Estimates, from a fitted model

Columns: ML-estimated direct gap [electron volts]; ML-estimated Debye temperature Θ_D [kelvin]; ML-estimated bulk modulus [GPa]
SnTe0.82Se0.18: 0.00 199 41
SnAl6Te10: 1.86 187 25
Ba3RuTe5 (#62): 0.45 165 36
Ho4Ge(SO)4: 3.13 342 110
ZrClO4: 5.46 323 46
TlYSe2: 2.26 194 42
ZnS3Te2: 1.87 211 28
P3IrC3: 2.73 335 79
MgV2Se6: 0.57 211 42
SrSbSe3: 1.47 193 34